Surrogate-model predictions (not first-principles results)

With ML-HSE06 with spin–orbit coupling, we obtain for the junction between CdMgS (Cd content 6.25%) and Hg0.25Zn0.75S0.0625Se0.0625Te0.875 (substrate: CdSe0.6875Te0.3125(001)) (remark: this method failed a lab check) a conduction-band offset (Hg0.25Zn0.75S0.0625Se0.0625Te0.875 minus Cd0.0625Mg0.9375S) of -0.49 eV.
Calculations on the junction between Zn0.6875Mg0.3125S0.625Te0.375 and InAlAs (In content 6.25%) (substrate: GaAs(001)) with ML-HSE06 with spin–orbit coupling (remark: this method failed a lab check) yield a conduction-band offset (In0.0625Al0.9375As minus Zn0.6875Mg0.3125S0.625Te0.375) of -0.01 eV.
Calculations on the junction between Ge and MgSSe (Se content 56.25%) (substrate: InP(001)) with ML-HSE06 with spin–orbit coupling (remark: this method failed a lab check) yield a conduction-band offset (MgS0.4375Se0.5625 minus Ge) of 0.79 eV.
Calculations on In0.4375Al0.1875Ga0.375P/Hg0.0625Zn0.9375Se0.9375Te0.0625 on GaAs(110) with ML-HSE06 with spin–orbit coupling (remark: this method failed a lab check) yield a conduction-band offset (Hg0.0625Zn0.9375Se0.9375Te0.0625 minus In0.4375Al0.1875Ga0.375P) of -0.34 eV.
Calculations on the junction between Ge and GaAsP (P content 37.5%) (substrate: GaAs(001)) with ML-HSE06 with spin–orbit coupling (remark: this method failed a lab check) yield a conduction-band offset (GaAs0.625P0.375 minus Ge) of 0.20 eV.
Calculations on the junction between Hg0.25Cd0.6875Mg0.0625Te and In0.75Al0.25As0.125Sb0.875 (substrate: InSb(110)) with ML-HSE06 with spin–orbit coupling (remark: this method failed a lab check) yield a conduction-band offset (In0.75Al0.25As0.125Sb0.875 minus Hg0.25Cd0.6875Mg0.0625Te) of -0.24 eV.
With ML-HSE06 with spin–orbit coupling, we obtain for the junction between In0.5625Al0.375Ga0.0625As and InGaP (In content 93.75%) (substrate: InP(001)) (remark: this method failed a lab check) a conduction-band offset (In0.9375Ga0.0625P minus In0.5625Al0.375Ga0.0625As) of -0.05 eV.
With ML-HSE06 with spin–orbit coupling, we obtain for the junction between InPSb (Sb content 87.5%) and In0.25Al0.75As0.625Sb0.375 (substrate: In0.625Ga0.375Sb(001)) (remark: this method failed a lab check) a conduction-band offset (In0.25Al0.75As0.625Sb0.375 minus InP0.125Sb0.875) of 0.34 eV.
Calculations on the junction between InAsSb (Sb content 6.25%) and Al0.4375Ga0.5625As0.0625Sb0.9375 (substrate: InAs(001)) with ML-HSE06 with spin–orbit coupling (remark: this method failed a lab check) yield a conduction-band offset (Al0.4375Ga0.5625As0.0625Sb0.9375 minus InAs0.9375Sb0.0625) of 1.26 eV.
With ML-HSE06 with spin–orbit coupling, we obtain for the junction between HgCdS (Hg content 6.25%) and Al0.6875Ga0.3125As0.6875Sb0.3125 (substrate: InP(001)) (remark: this method failed a lab check) a conduction-band offset (Al0.6875Ga0.3125As0.6875Sb0.3125 minus Hg0.0625Cd0.9375S) of 1.06 eV.
With ML-HSE06 with spin–orbit coupling, we obtain for Si0.9375Ge0.03125Sn0.03125/Si0.75Ge0.25 on GaAs(001) (remark: this method failed a lab check) a conduction-band offset (Si0.75Ge0.25 minus Si0.9375Ge0.03125Sn0.03125) of 0.11 eV.
Calculations on the junction between InGaN (In content 25%) and In0.0625Al0.3125Ga0.625N (substrate: GaN(0001)) with ML-HSE06 with spin–orbit coupling (remark: this method failed a lab check) yield a conduction-band offset (In0.0625Al0.3125Ga0.625N minus In0.25Ga0.75N) of 0.85 eV.
With ML-HSE06 with spin–orbit coupling, we obtain for the junction between In0.3125Ga0.6875As0.375Sb0.625 and InAsSb (Sb content 18.75%) (substrate: GaSb(110)) (remark: this method failed a lab check) a conduction-band offset (InAs0.8125Sb0.1875 minus In0.3125Ga0.6875As0.375Sb0.625) of -0.36 eV.
With ML-HSE06 with spin–orbit coupling, we obtain for the junction between HgZnS (Hg content 31.25%) and Al0.5625Ga0.4375As0.6875P0.3125 (substrate: GaP0.4375Sb0.5625(001)) (remark: this method failed a lab check) a conduction-band offset (Al0.5625Ga0.4375As0.6875P0.3125 minus Hg0.3125Zn0.6875S) of 0.61 eV.
Calculations on the junction between AlAsSb (Sb content 37.5%) and Hg0.0625Zn0.8125Mg0.125Te (substrate: InAs(001)) with ML-HSE06 with spin–orbit coupling (remark: this method failed a lab check) yield a conduction-band offset (Hg0.0625Zn0.8125Mg0.125Te minus AlAs0.625Sb0.375) of 0.37 eV.
Calculations on In0.75Ga0.25P/Si0.15625Ge0.84375 on Si0.5Ge0.5(001) with ML-HSE06 with spin–orbit coupling (remark: this method failed a lab check) yield a conduction-band offset (Si0.15625Ge0.84375 minus In0.75Ga0.25P) of 0.09 eV.